Machine-learning estimates, not calculations

We ran estimated r2SCAN meta-GGA on As(i) diffusion in β-gallium sesquioxide (1+ charge state) and found that its migration barrier is 0.48 eV.
We ran ML-estimated HSE06 hybrid DFT on Ca on Al's site next to interstitial C in alpha-Al2O3 (space group R-3c) and found that its E_bind (Fermi energy at mid-gap, positive means attraction) is 0.79 eV.
We ran estimated HSE06 hybrid DFT on a Na–Nb defect pair (Na(Ti)–Nb(Ti)) in rutile titanium(IV) oxide (space group No. 136) and found that its E_bind (Na(Ti) (q = -1) + Nb(Ti) (q = +1) → (Na(Ti)–Nb(Ti)) (q = 0), positive means attraction) is 0.13 eV.
When Al on Si's site next to In on C's site in 4H-SiC (space group P63mc) is calculated with ML-predicted HSE06 hybrid DFT, the E_bind (Al(Si) (q = -1) + In(C) (q = +2) → (Al(Si)–In(C)) (q = +1), positive means attraction) is 1.52 eV.
When a Li–P defect pair (Li(Mg)–P(O)) in magnesium monoxide (MgO) is calculated with ML-HSE06 hybrid DFT, the E_bind (Fermi energy at mid-gap, positive means attraction) is 0.04 eV.
We ran estimated r2SCAN meta-GGA on Au(i) diffusion in hexagonal boron nitride (neutral charge state) and found that its migration barrier is 0.2 eV.
We ran ML-estimated HSE06 hybrid DFT on a Cu–F defect pair (Cu(Zn)–F(i)) in zinc monoxide (ZnO) and found that its E_bind (Cu(Zn) (q = 0) + F(i) (q = +1) → (Cu(Zn)–F(i)) (q = +1), positive means attraction) is 0.39 eV.
We ran estimated HSE06 hybrid DFT on a Cd–Ta defect pair (Cd(Zr)–Ta(Zr)) in monoclinic zirconium(IV) oxide (remark: shallow levels aren't counted) and found that its (-1/0) charge transition level above the VBM is 0.99 eV.
When a Hf–Nb defect pair (Hf(O)–Nb(Hf)) in zircon-type hafnium(IV) silicate is calculated with ML-HSE06 hybrid DFT (remark: shallow levels aren't counted), the (+3/+4) charge transition level above the VBM is 2.66 eV.
We ran ML-predicted HSE06 hybrid DFT on a P–Re defect pair (P(C)–Re(C)) in cubic carbon (C) (space group No. 227) and found that its E_bind (Fermi energy at the conduction band edge, positive means attraction) is 2.16 eV.
We ran ML-estimated r2SCAN meta-GGA on Co migration by the interstitial mechanism in HfO2 (space group Pca21) (polar orthorhombic, charge +1) and found that its migration barrier is 1.91 eV.
We ran surrogate HSE06 hybrid DFT on Be on In's site next to interstitial Mn in bixbyite In2O3 (space group Ia-3) and found that its E_bind (Fermi energy at mid-gap, positive means attraction) is 2.67 eV.
We ran ML-predicted HSE06 hybrid DFT on a C–Pd defect pair (C(Si)–Pd(Si)) in elemental silicon (Si) (remark: shallow levels aren't counted) and found that its (-1/0) charge transition level below the CBM is 0.19 eV.
We ran estimated HSE06 hybrid DFT on Hf on Zn's site next to interstitial Li in zinc-blende ZnS (space group F-43m) (remark: shallow levels aren't counted) and found that its (+1/+3) charge transition level above the VBM is 1.9 eV.
When Sb(i) diffusion in α-quartz germanium(IV) oxide (1+ charge state) is calculated with ML-HSE06 hybrid DFT, the migration barrier is 0.85 eV.
When an Ag–Be defect pair (Ag(Si)–Be(Si)) in beta-trisilicon tetranitride (space group No. 176) is calculated with surrogate HSE06 hybrid DFT, the E_bind (Fermi energy at the valence band edge, positive means attraction) is 1.39 eV.
We ran surrogate HSE06 hybrid DFT on a B–vacancy defect pair (B(Si)–V(Si)) in alpha-quartz silicon(IV) oxide (space group No. 154) and found that its E_bind (neutral defects, positive means attraction) is 1.58 eV.
We ran ML-estimated r2SCAN meta-GGA on Co(i) diffusion in bixbyite yttrium sesquioxide (neutral charge state) and found that its migration barrier is 0.78 eV.
We ran ML-HSE06 hybrid DFT on a Na–Si defect pair (Na(In)–Si(Ga)) in CuAu-I ordered In0.5Ga0.5As (space group No. 115) (an ordered alloy) and found that its E_bind (Na(In) (q = -2) + Si(Ga) (q = +1) → (Na(In)–Si(Ga)) (q = -1), positive means attraction) is 0.6 eV.
When B on Ga's site next to In on Ga's site in InGaZnO4 (space group P2/m) (an ordered alloy) is calculated with surrogate HSE06 hybrid DFT (remark: shallow levels aren't counted), the (0/+1) charge transition level above the VBM is 0.36 eV.
We ran ML-HSE06 hybrid DFT on a Cd–Si defect pair (Cd(In)–Si(P)) in indium monophosphide (InP) and found that its E_bind (Cd(In) (q = -1) + Si(P) (q = -1) + 2 h⁺ → (Cd(In)–Si(P)) (q = 0), positive means attraction) is 0.24 eV.
When a La–vacancy defect pair (La(Zr)–V(Zr)) in monoclinic ordered Hf0.5Zr0.5O2 (space group No. 7) (an ordered alloy) is calculated with surrogate HSE06 hybrid DFT (remark: shallow levels aren't counted), the (-5/-3) charge transition level above the VBM is 2.26 eV.
We ran ML-predicted HSE06 hybrid DFT on a Sr–vacancy defect pair (Sr(Cd)–V(Cd)) in cadmium(II) telluride (CdTe) and found that its E_bind (neutral defects, positive means attraction) is 0.42 eV.
We ran estimated HSE06 hybrid DFT on a vacancy–vacancy defect pair (V(P)–V(P)) in gallium monophosphide (GaP) (remark: shallow levels aren't counted) and found that its (0/+2) charge transition level above the VBM is 0.69 eV.